Output of a DFT surrogate for known or invented materials

Compound	Space group	Functional	Remark	Result
junction between AlSb and Hg0.3125Zn0.6875Se0.375Te0.625, pseudomorphic on CdTe(001)	-	ML-HSE06+SOC	this method failed a lab check	conduction band offset Ec(Hg0.3125Zn0.6875Se0.375Te0.625) − Ec(AlSb) -0.87 eV
Hf2Mg8NiIr5Rh2	Cmmm	ML-r2SCAN	-	estimated bandgap 0.00 eV